Compound; Space group; System; Method; Remark; Result
amorphous Mo65Nb20Si15 oxide; -; -; ML-r2SCAN+rVV10; a learned potential made the glass; ρ 4.1 g/cc
ZrN on In2AsP(001); -; -; ML-r2SCAN; -; specific interface energy γ_i 1.3 J/m²
melt-quenched amorphous HfCaOxNy (Hf:Ca = 58:42, O:N = 65:35); -; -; ML-r2SCAN with HSE06's shift; "a learned potential made the glass; this method failed a lab check"; predicted E_g (Tauc) 3.6 eV
Si/Zn0.3125Mg0.6875S0.5Se0.5 on Si0.5625Ge0.4375(110); -; -; ML-HSE06 with spin–orbit coupling; this method failed a lab check; barrier height for electrons going from Si to Zn0.3125Mg0.6875S0.5Se0.5 0.4 eV
Sc6Zn8Sb2Pt39; #111; -; ML-r2SCAN, quasi-harmonic to first order; -; r²SCAN orientation-averaged coefficient of linear thermal expansion at room temperature 10 ppm/K
ScRu/ZnS(001) stack; -; -; ML-r2SCAN; -; specific interface energy γ_i -0.8 J/m²
Ta2C; P-3m1; -; ML-r2SCAN; -; average linear thermal expansion coefficient at room temperature 4 ppm/K
β-Al0.5In0.25Ga1.25O3–β-(Al0.375Ga0.625)2O3 heterointerface, strained to β-Al0.75In0.5Ga0.75O3 (−201); -; -; an ML model of a dielectric-dependent hybrid with spin–orbit coupling; this method failed a lab check; barrier height for electrons going from β-Al0.5In0.25Ga1.25O3 to β-Al0.75Ga1.25O3 0.2 eV
melt-quenched amorphous Hf0.59B0.24Al0.17O1.795; -; -; ML-r2SCAN; a learned potential made the glass; static dielectric constant ε_0 14
NaI(100)/tetragonal HfTe2(100) interface, coincidence cell 2; -; -; ML-r2SCAN+rVV10 with HSE06 band edges; -; barrier height for holes going from NaI to HfTe2 -1.5 eV
AcNF2; #71; -; ML-r2SCANh; -; formation energy from the elements -3.1 eV atom⁻¹
RhV/a-Al2O3 interface; -; -; ML-r2SCAN; a learned potential made the glass; unrelaxed interfacial separation energy per unit area 2.2 J/m²
TmCuO2; P3m1; N on O's site; ML-HSE06; "further charges may be stable; 4f levels left out"; (0/-) charge transition level above the VBM 0.7 eV
bilayer Ca3Cu2O4Br2; -; -; ML-r2SCAN+rVV10; this method failed a lab check; ideal work of separation 0.30 J/m²
R-3m RbSmO2(10-14) on Pm-3m ScF3(110); -; -; ML-r2SCAN+rVV10; this method failed a lab check; work of separation W_sep 0.9 J/m²
P3O4F; #128; -; ML-r2SCAN; -; predicted band gap 4.3 eV
Sn15Pu7PoGe14; #12; -; ML-r2SCAN; -; bulk resistivity at room temperature 141 micro-ohm cm
Ca5Co2Pd5; C2/m; -; ML-r2SCAN; -; predicted band gap 0.0 eV
NaCaSiO4H; #4; N-on-O substitution (N_O); ML-r2SCAN with HSE06 band edges; further charges may be stable; (0/-) charge transition level above the VBM 2.3 eV
1L α-In2Se3 (tetrahedral In down)/Au(100); -; -; ML-r2SCAN+rVV10; -; unrelaxed separation energy per unit area 0.6 J/m²
GaAl7O12; R-3; (21-34) surface, from the bulk band edges; ML-r2SCAN; -; VBM depth below vacuum 7.7 eV
As4Se3SBr4; P1; -; ML-HSE06; -; predicted band gap 2.0 eV
a-B0.7P0.3O1.8 on top of 4H-SiC; -; -; ML-r2SCAN with hybrid band edges; "a learned potential made the glass; this method failed a lab check"; CBO (B0.7P0.3O1.8 relative to 4H-SiC) 4.3 eV
PtBi2/AlN(0001) stack; -; -; ML-r2SCAN with HSE06 band edges; this method failed a lab check; Schottky barrier to the conduction band 2.5 eV